Estimated by a model fitted to DFT

At the ML-estimated r2SCAN+rVV10 level, P63/mcm Ti5Si3(10-10) on Fm-3m Al(111) shows a work of separation (WoS) of 3.63 J m⁻².
At the ML-estimated r2SCAN+rVV10 level, the MoB2(10-14) (R-3m)/Ta2Si(101) (I4/mcm) interface shows a work of separation (WoS) of 4.31 J m⁻².
At the ML-estimated r2SCAN+rVV10 level, the ThO2(110) (Fm-3m)/InGaAs2(001) (P-4m2) [zincblende (100)] interface shows a work of separation (WoS) of 1.13 J m⁻².
According to ML-estimated r2SCAN+rVV10, the Sc5Si3(10-10) (P63/mcm)/Ge(110) (Fd-3m) interface (remark: this method failed a lab check: work of separation) has a work of separation (WoS) of 2.8 J m⁻².
According to ML-estimated r2SCAN+rVV10, P3121 AlAsO4(0001) on P63/mmc MoSe2(0001) has a work of separation (WoS) of 0.4 J m⁻².
At the ML-estimated r2SCAN+rVV10 level, the TaB(010) (Cmcm)/NbN(10-10) (P-6m2) interface shows a work of separation (WoS) of 4.14 J m⁻².
According to ML-estimated r2SCAN+rVV10, the Cu(100) (Fm-3m)/Ti6Ge5(010) (Ibam) interface has a work of separation (WoS) of 3.01 J m⁻².
At the ML-estimated r2SCAN+rVV10 level, the YB2(10−11)/Pd(111) interface (remark: this method has passed no lab check, and failed one on pairs that react) shows an interfacial cleavage energy of 3.9 J m⁻².
According to ML-estimated r2SCAN+rVV10, the TiC(100) (Fm-3m)/NiAs(10-10) (P63/mmc) interface has a work of separation (WoS) of 1.58 J m⁻².
According to ML-estimated r2SCAN+rVV10, the MoSi2(001) (I4/mmm)/LaP(100) (Fm-3m) interface (remark: this method failed a lab check: work of separation) has a work of separation (WoS) of 1.54 J m⁻².
According to ML-estimated r2SCAN+rVV10, the Li2CO3(001)/Pt(111) interface (remark: this method failed a lab check: a work of adhesion's change between two substrates) has an interfacial cleavage energy of 0.55 J m⁻².
According to ML-estimated r2SCAN+rVV10, the HfMo2(110) (Fd-3m)/NdCd(100) (Pm-3m) interface has a work of separation (WoS) of 3.38 J m⁻².
At the ML-estimated r2SCAN+rVV10 level, the C-ended Ti3AlC(111)/Cu(111) interface (remark: this method has passed no lab check, and failed one on pairs that react) shows an interfacial cleavage energy of 3.35 J m⁻².
At the ML-estimated r2SCAN+rVV10 level, the ZnWO4(010)/Pt(111) interface (remark: this method failed a lab check: a work of adhesion's change between two substrates) shows an interfacial cleavage energy of 0.82 J m⁻².
According to ML-estimated r2SCAN+rVV10, the Co(111) (Fm-3m)/BiI3(0001) (R-3) interface (remark: this method failed a lab check: work of separation) has a work of separation (WoS) of 0.96 J m⁻².
At the ML-estimated r2SCAN+rVV10 level, the Li(110) (Im-3m)/HoRh(100) (Pm-3m) interface shows a work of separation (WoS) of 2.35 J m⁻².
At the ML-estimated r2SCAN+rVV10 level, Pm-3m UO3(110) on Pnma YAlO3(100) shows a work of separation (WoS) of 1.38 J m⁻².
According to ML-estimated r2SCAN+rVV10, Fm-3m Ca(111) on Pnma PdGe(101) has a work of separation (WoS) of 2.36 J m⁻².
At the ML-estimated r2SCAN+rVV10 level, the YSi2(101) (I41/amd)/NdSe(100) (Fm-3m) interface shows a work of separation (WoS) of 1.37 J m⁻².
According to ML-estimated r2SCAN+rVV10, P6422 TaSi2(10-10) on Pm-3m LaZn(111) has a work of separation (WoS) of 2.91 J m⁻².
According to ML-estimated r2SCAN+rVV10, the Nb(100) (Im-3m)/Sr3BiN(100) (Pm-3m) interface (remark: this method failed a lab check: work of separation) has a work of separation (WoS) of 1.57 J m⁻².
According to ML-estimated r2SCAN+rVV10, the TbAs(100) (Fm-3m)/ZrSi2(001) (Cmcm) interface has a work of separation (WoS) of 1.38 J m⁻².
At the ML-estimated r2SCAN+rVV10 level, the Al2O3(01-12) (R-3c)/Be2C(111) (Fm-3m) interface shows a work of separation (WoS) of 1.64 J m⁻².
At the ML-estimated r2SCAN+rVV10 level, the HfB2(0001) (P6/mmm)/KTbS2(0001) (R-3m) interface (remark: this method failed a lab check: work of separation) shows a work of separation (WoS) of 0.7 J m⁻².